Formula, Symmetry, Case, Theory, Remark, Result
"crystalline Ti3AlC4 electrode on a-ZrO2, interfacial oxygen 7 nm⁻²", -, -, ML-r2SCAN, a learned potential made the glass; this method failed a lab check, effective work function 3.9 eV
B20H14O2, #2, H vacancy defect, ML-r2SCAN+rVV10 with HSE06 band edges, further charges may be stable, acceptor ionization energy (-1/0) 4.1 eV
Al0.5625Ga0.4375As0.1875Sb0.8125–In0.125Al0.875As0.125Sb0.875 heterointerface on InP(001), -, -, ML-HSE06 with spin–orbit coupling, this method failed a lab check, conduction band offset ΔE_c (positive if lower in Al0.5625Ga0.4375As0.1875Sb0.8125) -0.1 eV
CuTe2Se2, #15, -, "ML-r2SCAN+rVV10, from the Fermi surface", -, average Drude plasma frequency 2.9 eV